Y6P3SeS2 in I-42m by ML-PBEsol with spin–orbit coupling → intrinsic resistivity at 300 K 18.1 μΩ·cm
Ni10CsAs3 in Amm2 by ML-r2SCAN meta-GGA → intrinsic resistivity at 300 K 43.6 μΩ·cm
Pt2Al3Ta8C22 in R-3m by ML-r2SCAN meta-GGA → intrinsic resistivity at 300 K 48 μΩ·cm
AgPd2As6 in Pca2_1 by ML-r2SCAN meta-GGA → intrinsic resistivity at 300 K 51 μΩ·cm
BaGe in Pnma by ML-r2SCAN meta-GGA → intrinsic resistivity at 300 K 85 μΩ·cm
SnAu4Pd in C2/m by ML-r2SCAN meta-GGA → intrinsic resistivity at 300 K 12.5 μΩ·cm
Y2HfIr3 in P-3m1 by ML-PBEsol with spin–orbit coupling → intrinsic resistivity at 300 K 16.4 μΩ·cm
In4RhCa in Pmma by ML-r2SCAN meta-GGA → intrinsic resistivity at 300 K 19.0 μΩ·cm
Pd6NbTe in P4/mmm by ML-GGA-PBEsol → intrinsic resistivity at 300 K 40.3 μΩ·cm
Mo2Hf2N in Pmmm by ML-r2SCAN meta-GGA → intrinsic resistivity at 300 K 18.5 μΩ·cm
Pd6CaP4 in P-6m2 by ML-r2SCAN meta-GGA → intrinsic resistivity at 300 K 65 μΩ·cm
PtSrSb in P-6m2 by ML-PBEsol with spin–orbit coupling → intrinsic resistivity at 300 K 28.9 μΩ·cm
Ru2SnNP in Cmcm by ML-r2SCAN meta-GGA → intrinsic resistivity at 300 K 43.2 μΩ·cm
InAgGd in P-62m by ML-r2SCAN meta-GGA → intrinsic resistivity at 300 K 46.4 μΩ·cm
Nb5B6 in Cmmm by ML-GGA-PBEsol → intrinsic resistivity at 300 K 10.0 μΩ·cm
WP in I41md by ML-r2SCAN meta-GGA → intrinsic resistivity at 300 K 28.6 μΩ·cm
In4Mg2Sm in Immm by ML-r2SCAN meta-GGA → intrinsic resistivity at 300 K 22.9 μΩ·cm
Pa2Ni12Bi2SbP in I-4m2 by ML-r2SCAN meta-GGA → intrinsic resistivity at 300 K 56 μΩ·cm
Pd2Mg3Te in I4/mmm by ML-r2SCAN meta-GGA → intrinsic resistivity at 300 K 26.2 μΩ·cm
LuGe4 in I41/amd by ML-r2SCAN meta-GGA → intrinsic resistivity at 300 K 36.2 μΩ·cm
Y8Si3S4 in C2/m by ML-r2SCAN meta-GGA → intrinsic resistivity at 300 K 48 μΩ·cm
Hf2GaC in P63/mmc by ML-r2SCAN meta-GGA → intrinsic resistivity at 300 K 17.9 μΩ·cm
SrSi6 in P6_3/mmc by ML-r2SCAN meta-GGA → intrinsic resistivity at 300 K 22.7 μΩ·cm
HfZr5C4 in C2/m by ML-r2SCAN meta-GGA → intrinsic resistivity at 300 K 60 μΩ·cm
In2Te4PdPtSe4 in C2/m by ML-r2SCAN meta-GGA → intrinsic resistivity at 300 K 92 μΩ·cm
In16Y3Ba9Ge4 in I2_12_12_1 by ML-r2SCAN meta-GGA → intrinsic resistivity at 300 K 139 μΩ·cm
Hf6Te2Se in P-3m1 by ML-r2SCAN meta-GGA → intrinsic resistivity at 300 K 78 μΩ·cm
BaIn4Cu7Te28Ir14 in R3m by ML-GGA-PBEsol → intrinsic resistivity at 300 K 141 μΩ·cm
Nb2TaAs in I-4 by ML-r2SCAN meta-GGA → intrinsic resistivity at 300 K 137 μΩ·cm
ZnAu3 in Cmce by ML-r2SCAN meta-GGA → intrinsic resistivity at 300 K 11.0 μΩ·cm
SnAgTm in P6_3mc by ML-r2SCAN meta-GGA → intrinsic resistivity at 300 K 27.2 μΩ·cm
Zr3Ta2C5 in R-3m by ML-r2SCAN meta-GGA → intrinsic resistivity at 300 K 22.9 μΩ·cm